Surrogate-model predictions

With surrogate HSE06, we obtain for the Hf-on-Ga substitution in the first coordination shell of substitutional O on the N site in wurtzite GaN (space group P63mc) a binding energy (positive if they attract) (Hf_Ga(+1) + O_N(+1) → Hf_Ga–O_N(+2)) of -0.52 eV.
With ML-HSE06, we obtain for substitutional Ga on the Ge sublattice next to an extra, interstitial Cu atom in diamond-cubic Ge a binding energy with pair and constituents neutral of 1.16 eV.
With ML-estimated HSE06, we obtain for a Mg atom occupying an Y site paired with a Si atom occupying an Y site in bixbyite Y2O3 (remark: shallow levels aren't counted) a transition level for +2/+1 relative to the VBM of 0.92 eV.
Calculations on the K-on-Ti substitution with a single B atom replacing Ti as its nearest neighbour in anatase (TiO2) with ML-estimated HSE06 (remark: shallow levels aren't counted) yield a ε(-2/-4) above the valence band maximum of 2.09 eV.
Calculations on the Re-on-La substitution immediately neighbouring an extra K atom between lattice sites in hexagonal La2O3 with ML-estimated HSE06 yield a binding energy of the complex formed via Re_La(-4) + K_i(+1) → Re_La–K_i(-3) of 1.17 eV.
Calculations on Sc at a site normally held by C and the O_i defect on neighbouring sites in 4H-SiC with surrogate HSE06 (remark: shallow levels aren't counted) yield a thermodynamic charge transition level (+2/+1) from the valence band of 0.59 eV.
Calculations on Sc substituting for Zn next to Ti in place of one In atom in crystalline InGaZnO4, with Ga and Zn ordered in rows with surrogate HSE06 yield a pair binding energy (Sc_Zn(+1) + Ti_In(+1) → Sc_Zn–Ti_In(+2)) of -0.18 eV.
Calculations on As on a lattice site next to vanadium at an interstitial site in silicon-I with estimated DFT-HSE06 yield a pair binding energy (Fermi energy at mid-gap, energy cost of separating the pair) of -0.24 eV.
With ML-estimated HSE06, we obtain for an Y atom occupying an In site next to an In vacancy in CuAu-I ordered InGaAs2 (an ordered alloy) a binding energy evaluated at the valence band's top of 0.23 eV.
Calculations on a complex of Cu on the Al site and Hf on the Al site in α-Al2O3 with estimated HSE06 (remark: shallow levels aren't counted) yield a transition level above valence band (-1/-2) of 7.68 eV.
With ML-HSE06, we obtain for a complex of a single Fe interstitial and N at an interstitial site at nearest-neighbour separation in monoclinic HfO2 a binding energy (positive if they attract) (Fermi level at mid-gap) of 0.96 eV.
Calculations on an aluminum atom occupying a germanium site paired with a F_i interstitial in zinc-blende SiGe (an ordered alloy) with ML-estimated HSE06 yield a pair binding energy (Al_Ge(-1) + F_i(-1) → Al_Ge–F_i(-2)) of -0.04 eV.
Calculations on Ca occupying one Hf site adjacent to the P_Hf substitutional defect in HfZrO4 (space group Pc) (an ordered alloy) with ML-estimated HSE06 yield a binding energy (attraction positive) for Ca_Hf(-2) + P_Hf(+1) → Ca_Hf–P_Hf(-1) of 0.79 eV.
With ML-HSE06, we obtain for the P_O substitutional defect next to a single F atom replacing O in β-Ga2O3 (remark: shallow levels aren't counted) a location of ε(+2/0) above the valence band edge of 2.17 eV.
Calculations on the first-neighbour pair formed by the C_Mg substitutional defect and B on the Mg sublattice in rock-salt MgO with surrogate HSE06 (remark: shallow levels aren't counted) yield an energy of the -1/-2 transition above the valence band top of 5.32 eV.
Calculations on Zn occupying one Ca site next to N on the F sublattice in fluorite CaF2 with estimated HSE06 yield an energy gain upon N_F(-1) + Zn_Ca(0) → N_F–Zn_Ca(-1) of 1.04 eV.
With surrogate HSE06, we obtain for a complex of Y at a site normally held by Zr and W at a site normally held by Zr at nearest-neighbour separation in monoclinic ZrO2 (space group P21/c) a binding energy when E_F lies at mid-gap of 0.58 eV.
With estimated HSE06, we obtain for La on Sn's site next to interstitial H in α-SnO (space group P4/nmm) a binding energy (positive if they attract) (La_Sn(-1) + H_i(+1) → La_Sn–H_i(0)) of 0.61 eV.
Calculations on Co atom at an interstitial site in charge state +2 in BN (space group P63/mmc) (hexagonal) with surrogate r2SCAN yield an activation energy for migration of 0.43 eV.
With estimated HSE06, we obtain for the 1NN complex of a single Se atom replacing N with Sc on the Si sublattice in β-Si3N4 (remark: shallow levels aren't counted) a transition level for 0/-2 relative to the VBM of 5.15 eV.
Calculations on Cl on O's site next to Li on Sn's site in rutile SnO2 (space group P42/mnm) with ML-HSE06 yield a binding energy (positive if they attract) (Cl_O(+1) + Li_Sn(-3) → Cl_O–Li_Sn(-2)) of 2.45 eV.
With surrogate HSE06, we obtain for Hf on the Si sublattice and an interstitial C atom on neighbouring sites in quartz (SiO2) (space group P3221) a binding energy (positive if they attract) (Hf_Si(0) + C_i(+1) → Hf_Si–C_i(+1)) of 0.47 eV.
With ML-HSE06, we obtain for the Cl_O-Na_i pair in wurtzite BeO (space group P63mc) (remark: shallow levels aren't counted) a position of the 0/-2 level above the VBM of 8.91 eV.
Calculations on a single Se atom replacing N directly beside one Ga atom in place of a host Al atom in wurtzite AlN (space group P63mc) with ML-estimated HSE06 yield a binding energy (positive if they attract) (Ga_Al(0) + Se_N(+1) → Ga_Al–Se_N(+1)) of 0.13 eV.